Estimated by a model fitted to DFT

Formula & Theory & Remark & Result \\
\hline
film of Pb(111) on ZrN(110) & ML-predicted r²SCAN+rVV10 & this method has passed no lab check, and failed one on pairs that react & interface separation energy 1.8 J m⁻² \\
Pm-3m YbPd(110) on I-42m Zr3GeO8(001) & ML-predicted r²SCAN+rVV10 & this method failed a lab check: work of separation & work of separation per unit area 2.1 J m⁻² \\
Fm-3m YB12(111) on P312 SrGeTeO6(11-20) & ML-predicted r²SCAN+rVV10 & this method failed a lab check: work of separation & work of separation per unit area 2.7 J m⁻² \\
P4$_2$/ncm AuBr(001) with a Fd$\bar{3}$m Si(100) overlayer & ML-predicted r²SCAN+rVV10 & - & work of separation per unit area 0.5 J m⁻² \\
P6$_3$mc AlN(11$\bar{2}$0) with a Pm$\bar{3}$m SmRh(110) overlayer & ML-predicted r²SCAN+rVV10 & this method failed a lab check: work of separation & work of separation per unit area 2 J m⁻² \\
R$\bar{3}$m NiCl$_2$(0001) with a Cmce Bi$_2$TeO$_6$(110) overlayer & ML-predicted r²SCAN+rVV10 & - & work of separation per unit area 0.3 J m⁻² \\
Fd-3m YNi2(100) on P-421m BaTe3(001) & ML-predicted r²SCAN+rVV10 & this method failed a lab check: work of separation & work of separation per unit area 2.7 J m⁻² \\
P6$_3$/mmc Be(0001) with a P6$_3$/mmc Ti$_2$GaC(10$\bar{1}$0) overlayer & ML-predicted r²SCAN+rVV10 & - & work of separation per unit area 1.9 J m⁻² \\
Nb(110) on NaTaO3(001) (orthorhombic perovskite structure) & ML-predicted r²SCAN+rVV10 & this method failed a lab check: a work of adhesion's change between two substrates & interface separation energy 1.9 J m⁻² \\
Cmcm ZrGe$_2$(010) with a P4/mmm TiAl(001) overlayer & ML-predicted r²SCAN+rVV10 & - & work of separation per unit area 4.6 J m⁻² \\
I4/mmm TiGa3(112) on Pm-3n Nb3Au(100) & ML-predicted r²SCAN+rVV10 & - & work of separation per unit area 3.8 J m⁻² \\
P2$_1$/m Nb$_2$Se$_3$(10$\bar{1}$) with a Fm$\bar{3}$m Cu(100) overlayer & ML-predicted r²SCAN+rVV10 & - & work of separation per unit area 1.4 J m⁻² \\